Surrogate-model predictions (not first-principles results)

When Al(111)/PtS2 monolayer is calculated with ML-r²SCAN+rVV10, the rigid work of separation is 0.77 J/m².
When Ag(111)/ZrSe2 monolayer is calculated with ML-r²SCAN+rVV10, the rigid work of separation is 0.84 J/m².
When TaSe2/SnSe2 monolayer is calculated with ML-r²SCAN+rVV10, the rigid work of separation is 0.24 J/m².
We ran ML-r²SCAN+rVV10 on Pb(110)/GaTe monolayer and found that its rigid work of separation is 0.32 J/m².
We ran ML-r²SCAN+rVV10 on monolayer PdSe2 on NiAl(110) and found that its rigid work of separation is 2.63 J/m².
We ran ML-r²SCAN+rVV10 on Rh(111)/GaSe monolayer and found that its rigid work of separation is 1.15 J/m².
We ran ML-r²SCAN+rVV10 on NbC(100)/SnS2 monolayer and found that its rigid work of separation is 1.09 J/m².
When Pd(110)/α-In2Se3 monolayer (octahedral In down) is calculated with ML-r²SCAN+rVV10, the rigid work of separation is 1.82 J/m².
When Ag(100)/α-In2Se3 monolayer (tetrahedral In down) is calculated with ML-r²SCAN+rVV10, the rigid work of separation is 0.56 J/m².
When Ir(100)/GaTe monolayer is calculated with ML-r²SCAN+rVV10, the rigid work of separation is 1.63 J/m².
We ran ML-r²SCAN+rVV10 on Zr(0001)/Bi2Te3 monolayer and found that its rigid work of separation is 3.52 J/m².
We ran ML-r²SCAN+rVV10 on Td-WTe2/antimonene monolayer and found that its rigid work of separation is 0.23 J/m².
We ran ML-r²SCAN+rVV10 on Hf(0001)/InSe monolayer and found that its rigid work of separation is 4.65 J/m².
When monolayer ZrSe3 on ZrSiTe is calculated with ML-r²SCAN+rVV10, the rigid work of separation is 0.33 J/m².
When monolayer PtTe2 on HfTe2 is calculated with ML-r²SCAN+rVV10, the rigid work of separation is 0.25 J/m².
We ran ML-r²SCAN+rVV10 on As(0001)/TiS3 monolayer and found that its rigid work of separation is 0.32 J/m².
We ran ML-r²SCAN+rVV10 on monolayer WSi2N4 on ZrSiS and found that its rigid work of separation is 0.32 J/m².
When MoSi2(110)/GaSe monolayer is calculated with ML-r²SCAN+rVV10, the rigid work of separation is 0.56 J/m².
When CuZn(110)/ZrSe2 monolayer is calculated with ML-r²SCAN+rVV10, the rigid work of separation is 0.69 J/m².
We ran ML-r²SCAN+rVV10 on Hf(0001)/PtSe2 monolayer and found that its rigid work of separation is 3.02 J/m².
When Ti3C2Cl2/MoTe2 monolayer is calculated with ML-r²SCAN+rVV10, the rigid work of separation is 0.26 J/m².
When Td-MoTe2/GeS monolayer is calculated with ML-r²SCAN+rVV10, the rigid work of separation is 0.31 J/m².
When NbC(100)/GaS monolayer is calculated with ML-r²SCAN+rVV10, the rigid work of separation is 0.63 J/m².
We ran ML-r²SCAN+rVV10 on RuAl(110)/Bi2Te3 monolayer and found that its rigid work of separation is 2.33 J/m².